Machine-learning estimates, not calculations

crystal, functional, interfacial work of separation [J/m^2]
MgCu2-type YPt2(110) on face-centered cubic Pd(110), ML-r2SCAN+rVV10, 4.17